Neural-network predictions for possibly hypothetical materials (not calculations).

[ML-r2SCAN] cesium copper palladium fluoride CsCuPdF₅ [Imma]: me* = 6.0 m₀
[ML-r2SCAN] CaMgVO4F [Pnma]: me* = 8.5 m₀
[ML-r2SCAN+rVV10] C₆H₁₅NO₂ [Cm]: me* = 2.20 m₀
[ML-r2SCAN+rVV10] B₁₆H₁₈ClNO₂ [P2₁]: me* = 6.8 m₀
[ML-r2SCAN+rVV10] HfSb₂O₄S [P4/mmm]: me* = 0.235 m₀
[ML-r2SCAN+rVV10] FrAg2ClBr2 [P21/m]: me* = 0.39 m₀
[ML-r2SCAN+rVV10] mercury copper uranium selenide Hg₂Cu₂USe₅ [C2/m]: me* = 5.1 m₀
[ML-r2SCAN+U] calcium aluminum molybdenum oxide Ca₃Al₂Mo₂O₁₂ [P1]: me* = 2.64 m₀
[ML-r2SCAN] SrAcAlTiO₆ [P4₂/mmc]: me* = 1.49 m₀
[ML-r2SCAN+rVV10] In9Ga9SnTe4Se21 [Pm]: me* = 0.246 m₀
[ML-r2SCAN+rVV10] AlTaWO7 [P21/c]: me* = 1.35 m₀
[ML-r2SCAN+U] Ba2MnF6 [P42/mnm]: me* = 0.57 m₀
[ML-r2SCAN+rVV10] Tl₃ScSb₂Se₆ [C2/m]: me* = 0.221 m₀
[ML-r2SCAN+rVV10] C₇H₉Cl₄Hg₂NO [P-1]: me* = 1.65 m₀
[ML-r2SCAN+rVV10] Tl₂SeBr₄Cl₂ [I4/mmm]: me* = 0.44 m₀
[ML-r2SCAN+rVV10] silver copper palladium bromide Ag₂CuPdBr₆ [P1]: me* = 6.7 m₀
[ML-r2SCAN] Dy3CaGaSe7 [P63]: me* = 0.84 m₀
[ML-r2SCAN+rVV10] Ba₄Sb₂S [I-42d]: me* = 0.64 m₀
[ML-r2SCAN] cesium thallium aluminum fluoride CsTl₂AlF₆ [Fm-3m]: me* = 0.58 m₀
[ML-r2SCAN+rVV10] ZnGa₃As₃Te [R3m]: me* = 0.066 m₀
[ML-r2SCAN+U] SbTe₂F₆ [P1]: me* = 2.9 m₀
[ML-r2SCAN] CuAg₂Sn₃Ge₃O₁₅ [C2]: me* = 7.0 m₀
[ML-r2SCAN] aluminum protactinium iron oxide AlPaFeO₆ [P312]: me* = 2.9 m₀
[ML-r2SCAN] Sr3O(CO4) [I4/mcm]: me* = 0.80 m₀